Machine-learned estimates follow: all values approximate what the named method would give, and none is a calculation or measurement. Some random noise has been added.

The short answer is that the estimated HSE06 trapping energy (energy released when the neutral cluster binds one more neutral interstitial) for a complex of one vacancy and two Bi on adjoining lattice sites in Si with the Cl interstitial attached is 3.1 eV.
Next is a Li atom occupying a Ge lattice site neighboring a H atom occupying a Ge lattice site in zinc-blende Si0.5Ge0.5 (atomically ordered alloy), where estimated HSE06 puts the pairing energy (positive means attraction) for neutral defects at about 1.9 eV.
Estimated HSE06 puts the incremental interstitial binding energy for Au at an interstitial site trapped by the dopant-decorated vacancy Se3V in diamond-cubic Ge (Fd-3m) (remark: all defects neutral) at 2.5 eV.
For reference, the estimated HSE06 binding energy (positive if they attract) (between neutral defects) for the silver–zirconium complex (Ag(Ge)–Zr(i)) in zinc blende SiGe (No. 216, ordered alloy phase) is about 2.7 eV.
If estimated HSE06 is used for B at an interstitial site added to the vacancy-dopant cluster B2V in diamond-cubic Ge (Fd-3m) (remark: all defects neutral), the resulting stepwise interstitial binding energy is 5.33 eV.
In the case of Al on Si's site next to Au on Ge's site in zinc-blende SiGe (F-43m, an ordered alloy), the binding energy (positive if they attract) (between neutral defects) from estimated HSE06 is 0.8 eV.
Result for a complex of Cd replacing Ge and Zr replacing Ge (CdGe–ZrGe) in zinc blende Si0.5Ge0.5 (compositionally ordered alloy), estimated HSE06 level, association energy for neutral pair from neutral constituents (energy cost of separating the pair): 1.0 eV.
This section concerns a complex of substitutional Ga and substitutional Te (Ga_Si–Te_Si) in diamond cubic silicon (Fd-3m), whose binding energy (positive if they attract) (between neutral defects) in estimated HSE06 is about 1.9 eV.
